Estimates for ideal, clean interfaces

* film of tetragonal Sn(101) on cubic GaSb(110): ML-r²SCAN+rVV10 (remark: this method failed a lab check: work of separation) work of separation W_sep 0.78 J/m²
* Pnma Cr3C2(001) on Fm-3m Pd(111): ML-r²SCAN+rVV10 work of separation W_sep 4.48 J/m²